melt-quenched amorphous Ge–Si–Se (17 at.% Ge, 41 at.% Si and 42 at.% Se) | ML-r2SCAN (remark: a learned potential made the glass) | total dielectric constant (electronic + ionic) 11.1
a-Ga–Y (73 at.% Ga and 27 at.% Y) | ML-r2SCAN with HSE06's shift (remark: a learned potential made the glass; this method failed a lab check) | estimated optical band gap Eg from the Tauc plot 2.06 eV